Estimates for ideal, clean interfaces

VB (111) [Cmcm] on an Ag3PSe4 (110) [Pmn21] substrate | ML-estimated r2SCAN+rVV10 (remark: this method failed a lab check: work of separation) | separation work 1.77 J/m^2
BiNbO4 (010) [Pnna] on an OsP2 (010) [Pnnm] substrate | ML-estimated r2SCAN+rVV10 | separation work 0.87 J/m^2
Ca3WO6 (010) [P21/c] on a CdZnTe2 (100) [P-4m2] [zincblende (110)] substrate | ML-estimated r2SCAN+rVV10 | separation work 0.52 J/m^2
SiO2 (01-11) [P3221] on a TiS2 (0001) [P-3m1] substrate | ML-estimated r2SCAN+rVV10 | separation work 0.65 J/m^2